Estimated by a model fitted to DFT

Pnma YScO3(100) on F-43m BeSe(100) by ML-estimated r2SCAN+rVV10 => work of separation 1.4 J/m^2
YPt2(100) (Fd-3m) on a CuAu3(110) (Pm-3m) substrate by ML-estimated r2SCAN+rVV10 => work of separation 3.3 J/m^2
Sr3SnO(100) (Pm-3m) on a BiGaO3(100) (Pcca) substrate by ML-estimated r2SCAN+rVV10 (remark: this method failed a lab check: work of separation) => work of separation 2.1 J/m^2
YbIn(110) (Pm-3m) on a BaAl2O4(0001) (P6322) substrate by ML-estimated r2SCAN+rVV10 (remark: this method failed a lab check: work of separation) => work of separation 1.8 J/m^2
P-6m2 MoC(10-11) on P63mc CdSe(0001)B by ML-estimated r2SCAN+rVV10 (remark: this method failed a lab check: work of separation) => work of separation 2 J/m^2
P63/mmc Ru(0001) on P6/mmm YSi2(10-11) by ML-estimated r2SCAN+rVV10 => work of separation 3.7 J/m^2
CuGaS2(110) (I-42d) on a CaF2(110) (Fm-3m) substrate by ML-estimated r2SCAN+rVV10 => work of separation 0.8 J/m^2
P6/mmm ThNi2(10-11) on P-3m1 Li2CeP2(0001) by ML-estimated r2SCAN+rVV10 (remark: this method failed a lab check: work of separation) => work of separation 1.5 J/m^2